# ML estimates for possibly hypothetical materials (not calculations)

Ca2Rh3ScGa4 (P-4m2) / ML-r²SCAN / max. plasma freq.: 4.4 eV
BaAgAl2 (R-3m) / ML-r²SCAN / max. plasma freq.: 4.7 eV
Th4VP5 (Cm) / ML-r²SCAN / max. plasma freq.: 2.3 eV
IrTi3Si4 (R3) / ML-r²SCAN / max. plasma freq.: 2.6 eV